Estimated by a model fitted to DFT

silicon, interstitial N atom adjacent to the Al_Si substitutional defect by ML-estimated HSE06 -> neutral binding energy 1.64 eV
monoclinic ZrO2, C_i defect immediately neighbouring B substituting for Zr by estimated HSE06 -> binding energy (positive if they attract) (between neutral defects) 4.77 eV
rutile SnO2, O atom occupying a Sn site beside a Mo_Sn substitution by ML-HSE06 -> binding energy evaluated at the valence band's top -0.58 eV
α-Al2O3 (space group R-3c), 1NN complex of the Li-on-Al substitution with one Ti atom in place of a host Al atom by ML-HSE06 -> binding energy (positive if they attract) (Li_Al(+1) + Ti_Al(+1) → Li_Al–Ti_Al(+2)) -0.01 eV
In0.5Ga0.5As, with In and Ga in alternate (001) planes (the real alloy is mostly random), 1NN complex of one K atom in an interstitial position with an empty Ga lattice site by ML-predicted HSE06 -> binding energy (attraction positive) for v_Ga(-2) + K_i(+1) → v_Ga–K_i(-1) 1 eV
polar orthorhombic HfO2 (space group Pca21), Sc_Hf-F_i pair by ML-estimated HSE06 -> binding energy with pair and constituents neutral 0.97 eV
beta-Ga2O3, Ta at a site normally held by Ga and Ge occupying one Ga site side by side by ML-predicted HSE06 -> binding energy in the neutral charge state 0.04 eV
4H-SiC, substitutional Y impurity at the C site adjacent to a substitutional vanadium impurity at the C site by estimated hybrid DFT (HSE06) -> E_bind (positive means attraction) for (vanadium_C-Y_C)²⁺ from vanadium_C⁺ + Y_C⁺ 0.87 eV
bixbyite In2O3, F interstitial beside an O vacancy by estimated HSE06 -> energy gain upon v_O(+2) + F_i(-1) → v_O–F_i(+1) 1.51 eV
InGaZnO4 (space group P2/m), complex of a Sn_In substitution and a sodium interstitial, an ordered alloy by ML-estimated HSE06 -> pair binding energy at total charge +2 -0.38 eV
cubic diamond (C), Nb-on-C substitution paired with a single C vacancy at nearest-neighbour distance by ML-predicted HSE06 -> binding energy of the complex formed via Nb_C(0) + v_C(-2) → Nb_C–v_C(-2) 10.4 eV
wurtzite GaN (space group P63mc), Ca on Ga's site next to P on Ga's site by ML-HSE06 -> neutral binding energy 3.65 eV
hexagonal BN, one C atom in place of a host B atom in the first coordination shell of substitutional Sn on the B site by ML-predicted HSE06 -> complex binding energy for total charge -2 0.88 eV
HfZrO4 (space group Pc), complex of silver on the zirconium site and germanium on the zirconium site, an ordered alloy by ML-predicted HSE06 -> binding energy when E_F lies at the host's own trapped hole's level 0.32 eV
cubic Y2O3, C on Y's site next to K on Y's site by ML-predicted HSE06 -> binding energy of the complex formed via C_Y(-3) + K_Y(-2) → C_Y–K_Y(-5) -0.83 eV
β-Si3N4, Zr atom occupying a Si site beside Mg at a Si site by estimated HSE06 -> binding energy (positive if they attract) (between neutral defects) 0.55 eV